Output of a DFT surrogate for known or invented materials (not calculations):

compound & symmetry & system & method & result \\
\hline
Co$_{13}$Ni$_3$ & #187 & - & ML-r2SCAN & min. plasma freq. 5.97 eV \\
As$_5$C & #2 & - & ML-r2SCAN & calculated density 4.62 g/cc \\
In$_{21}$Ni$_8$Au$_3$ & #139 & - & ML-r2SCAN & μ$_{0M}$ 0.019 T \\
ordered HfSn$_{0.5}$Ge$_{0.5}$O$_4$ & #121 & at 300 K & ML-r2SCAN & 100 × κ$_C$/(κ$_P$ + κ$_C$) 10.7 \\